Machine-learning estimates, not calculations

formula, space group, system, theory, result
wurtzite AlN, P63mc, "interstitial Cl next to interstitial vanadium (V, which isn't a vacancy)", ML-estimated HSE06, binding energy (positive if they attract) (Cl_i(+1) + vanadium_i(+1) → Cl_i–vanadium_i(+2)) 0.83 eV
α-Al2O3, -, Be on Al's site next to interstitial Li, ML-HSE06, binding energy (positive if they attract) (Be_Al(0) + Li_i(+1) → Be_Al–Li_i(+1)) 0.57 eV